# Properties predicted by machine learning (not calculations)

interface between CuAu (101) and Ta<sub>2</sub>O<sub>5</sub> (110) (B-type pentoxide structure) by ML-r2SCAN+rVV10 → interface distance d<sub>int</sub> 2.14 Å
Pt(001) on ZrN(001) (rock salt structure) by ML-r2SCAN+rVV10 → interface distance d<sub>int</sub> 2.25 Å
interface between Ru (0001) and Si-terminated Mo<sub>5</sub>Si<sub>3</sub> (110) (W5Si3 structure) by ML-r2SCAN+rVV10 → interface distance d<sub>int</sub> 1.68 Å
Fe(110) on C(111) (diamond structure) by ML-r2SCAN+rVV10 → interface distance d<sub>int</sub> 1.85 Å
interface between Pd (111) and CaZrO<sub>3</sub> (001) (orthorhombic perovskite structure) by ML-r2SCAN+rVV10 → interface distance d<sub>int</sub> 1.94 Å
K(110) on NiGe(210) (MnP structure) by ML-r2SCAN+rVV10 → interface distance d<sub>int</sub> 1.85 Å
interface between Ni (111) and MoO<sub>2</sub> (010) (tugarinovite structure) by ML-r2SCAN+rVV10 → interface distance d<sub>int</sub> 1.40 Å
interface between Co (0001) and NiGe (011) (MnP structure) by ML-r2SCAN+rVV10 → interface distance d<sub>int</sub> 1.82 Å